Rough figures, taken from calculations and perturbed at random.

The approximate r2SCAN prediction for the E(impurity at interface) − E(impurity in bulk Ge) of Sn_Ge or Sn_Si at the Ge/Si(111) interface (0.65 × 10¹⁴ atoms per square centimeter) is about -0.2 eV.
Evaluating the (+/0) donor level above the valence band for Ge-site Y paired with Ge-site P (Y$_{\mathrm{Ge}}$–P$_{\mathrm{Ge}}$) in alpha-quartz GeO$_{2}$ (P3$_{1}$21, #152) with approximate PBE0 gives 1.7 eV.
Here the CBM of AlF$_{3}$ relative to CuBS$_{2}$ for R-3c AlF3(01-12) on I-42d CuBS2(101) is given by approximate r2SCAN+rVV10 with HSE06 band edges as about 0.67 eV.
The approximate r2SCAN number for the segregation energy per defect of a Σ11(113) grain boundary in iridium with silicon replacing the host atom at the most spacious site is -0.08 eV.
For the interface between LaZn and 4H-SiC(0001) (remark: this method failed its lab check), the p-type Schottky barrier expected from approximate r2SCAN with HSE06 band edges is about 1.77 eV.
